Machine-learning estimates, not calculations

* α-quartz SiO2, Ca on Si's site next to interstitial Cu: ML-HSE06 (remark: shallow levels aren't counted) position of the +2/+1 level above the VBM 0.5 eV
* α-Al2O3 (space group R-3c), nearest-neighbour configuration of the Be-on-Al substitution and Li at an interstitial site: surrogate HSE06 stabilization energy of the pair in Be_Al(-1) + Li_i(+1) → Be_Al–Li_i(0) 1.03 eV
* HfO2, interstitial Sr atom in the +2 charge state, monoclinic: surrogate r2SCAN diffusion barrier 2.39 eV
* alpha-GaN, nearest-neighbor pair of a Be atom at an interstitial site and Ba substituting for Ga: ML-HSE06 (remark: shallow levels aren't counted) transition level above valence band (+2/+1) 0.19 eV
* 4H-SiC, Si at an interstitial site as a nearest neighbour of substitutional As on the Si site: ML-HSE06 neutral complex dissociation energy 1.06 eV
* diamond cubic Si (space group Fd-3m), Fe_Si-Sb_Si complex: ML-predicted HSE06 complex binding energy with E_F at the conduction band's bottom 0.23 eV